{"compound": "zirconium nickel phosphide (ZrNi4P2)", "space_group": "P42/mnm, tetragonal", "system": "(201) surface plane", "method": "ML-r2SCAN+rVV10", "WF [eV]": 4.5}
{"compound": "SrMn2Pt3 intermetallic", "space_group": "P6/mmm, hexagonal", "system": "(10-11) surface plane", "method": "ML-r2SCAN", "E_ad of F using r²SCAN [eV]": -2.0}
{"compound": "YAlIn", "space_group": "I41md", "system": "Al and In on each other's sites, charge: 0", "method": "ML-r2SCAN", "energy cost of swapping two nearby atoms [eV]": 0.0}
{"compound": "ytterbium aluminum sulfide (YbAl2S4)", "space_group": "Cccm, orthorhombic", "method": "ML-r2SCAN+rVV10", "remark": "without LO-TO splitting", "maximum zone-center phonon frequency (no LO-TO splitting) [cm^-1]": 534}
{"compound": "NaTi2Cd2Si2O12", "space_group": "Cc, monoclinic", "method": "ML-r2SCAN", "effective mass of a hole (m*_h) [m₀]": 6}
{"compound": "sodium beryllium antimonide (NaBeSb)", "space_group": "P63/mmc, hexagonal", "method": "ML-r2SCAN+rVV10", "isotopically pure average lattice thermal conductivity at room temperature (r2SCAN, BTE) [W/(m K)]": 8}
{"compound": "lithium barium protactinium oxide (Li2BaPa2O7)", "space_group": "I4/mmm, tetragonal", "system": "neutral point defect v_O, O-rich", "method": "ML-r2SCAN", "energy of formation [eV]": 6.1}
{"compound": "La3Rh7Ge2", "space_group": "R-3m", "system": "neutral La vacancy, La-rich", "method": "ML-r2SCAN", "energy of formation [eV]": 3.2}
{"compound": "trititanium aluminide (0001) deposited on strontium titanate (110)", "method": "ML-r2SCAN+rVV10", "remark": "this method failed a lab check", "interfacial work of separation [J m⁻²]": 2.6}
{"compound": "junction between SrZrxTi1−xO3 (x = 0.5) and LaGaxSc1−xO3 (x = 0.5) on Y0.5Bi0.5ScO3(001)", "method": "an ML model of a dielectric-dependent hybrid + spin-orbit coupling", "remark": "this method failed a lab check", "VBO (SrZr0.5Ti0.5O3 relative to LaGa0.5Sc0.5O3) [eV]": -0.1}
{"compound": "Li2RuSi3", "space_group": "I-4m2", "method": "ML-PBEsol + spin-orbit coupling", "electrical resistivity at 300 K [μΩ-cm]": 39}
{"compound": "Li3AlB4O9", "space_group": "P21/m, monoclinic", "method": "ML-r2SCAN", "electron band mass [m₀]": 0.7}